Neural-network predictions for known or invented materials (not simulated directly):

When SnGe₃Te₈Au₄ [Cc] is calculated with ML-r²SCAN+rVV10, the enthalpy of formation is -0.02 eV per atom.
We ran ML-r²SCAN with HSE06 band edges on Cr₃Ga in contact with GaN(0001̄) (remark: this method failed a lab check) and found that its Ec − EF at the interface is 0.99 eV.
When Tl₁₆Cd₇NbTe₁₆ [P4mm] is calculated with ML-DFT-r2SCAN, the enthalpy of formation is -0.37 eV per atom.
We ran ML-DFT-r2SCAN on ScZrAs₂ [I4₁/amd] and found that its predicted band gap Eg is 0.00 eV.
We ran ML-r²SCAN+rVV10 with HSE06 band edges on K(110) on InTaO4(010) (wolframite structure) and found that its Ec − EF at the interface is 1.24 eV.
When the Hᵢ defect in GaAl₃N₄ [P4̄3m] (in the growth that favours it most) is calculated with ML-r²SCAN with HSE06 band edges (remark: further charges may be stable), the defect formation energy at mid-gap is 2.01 eV.
We ran ML-r²SCAN+rVV10 on the (211) K₂TlCuCl₅ surface [P4/mmm] and found that its E_surf is 0.28 J/m².
We ran ML-r²SCAN+rVV10 on the (103) ZnAl₂Se₄ surface [I4̄2m] and found that its E_surf is 0.69 J/m².
We ran ML-DFT-r2SCAN on amorphous Nb38Ti32Ta30 oxide (remark: a learned potential made the glass) and found that its static dielectric constant is 24.0.
When SiO₂(0001) (P3̄m1) covered by hexagonal YCuO₂(101̄0) is calculated with ML-r²SCAN+rVV10 with HSE06 band edges, the ΔEv (YCuO₂ relative to SiO₂) is 3.76 eV.
We ran ML-DFT-r2SCAN on Ni5SiTe2 [I4/mmm] and found that its room-temperature resistivity is 34.8 uOhm cm.
When amorphous Y0.6Ge0.4O1.24N0.31 on InAlAs2 is calculated with ML-r²SCAN with hybrid band edges (remark: a learned potential made the glass; this method failed a lab check), the ΔEc (Y₀.₆Ge₀.₄O₁.₂₄N₀.₃₁ relative to InAlAs₂) is 1.28 eV.
We ran ML-DFT-r2SCAN on CoAl in contact with Si(001), with segregated N and found that its interfacial energy γ is 0.65 J/m².
When P-3m1 SrMg2Bi2(0001) on Pm-3m SrTiO3(100) is calculated with ML-r²SCAN+rVV10 with HSE06 band edges, the ΔEv (SrMg₂Bi₂ relative to SrTiO₃) is 3.73 eV.
When Hf₃NbRh₄ [P4/mmm] is calculated with ML-DFT-r2SCAN, the ωp is 5.09 eV.
When a La₀.₅Y₀.₅Al₀.₇₅Sc₀.₂₅O₃/La₀.₅Bi₀.₅Al₀.₅Ga₀.₅O₃ heterostructure, coherently strained to (001)-oriented PrScO₃ is calculated with an ML model of a dielectric-dependent hybrid + SOC (remark: this method failed a lab check), the ΔEc (La₀.₅Bi₀.₅Al₀.₅Ga₀.₅O₃ relative to La₀.₅Y₀.₅Al₀.₇₅Sc₀.₂₅O₃) is -1.97 eV.
When MoPoS₄ [P2/c] is calculated with ML-r²SCANh, the high-frequency dielectric constant is 12.0.
We ran ML-DFT-r2SCAN on Pr and S on each other's sites in PrY3Zn2SiS10 [P-1] (charge: 0) and found that its total energy change on exchanging the positions of two nearby atoms is 6.39 eV.
When the (001) Ba₆TiZnSn₂B₂O₁₄ surface [P1̄] is calculated with ML-r²SCAN+rVV10, the E_surf is 0.57 J/m².
When R-3 Mo3Te4(11-20) on P63mc PbI2(0001) [4H polytype] is calculated with ML-r²SCAN+rVV10 with HSE06 band edges (remark: this method failed a lab check), the Ec − EF at the interface is 0.61 eV.
When the (21-31) surface of BaCa2Ag6 [P6/mmm] is calculated with an ML model of the study of adsorption in HSE06 (starting from r²SCAN+rVV10's structures), the HSE06 adsorption energy of CO is -0.51 eV.
We ran ML-HSE06 + SOC on a GaSb/ZnS₁₋ₓTeₓ (x = 0.625) heterostructure, coherently strained to (110)-oriented InP (remark: this method failed a lab check) and found that its ΔEc (ZnS₀.₃₇₅Te₀.₆₂₅ relative to GaSb) is 0.06 eV.
We ran ML-r²SCAN+U on Ra3CrSb2(PO4)6 [R3] and found that its hole effective mass is 16.1 m_e.
When the (100) surface of CSc [Pm-3m] is calculated with ML-DFT-r2SCAN, the E_surf is 1.44 J/m².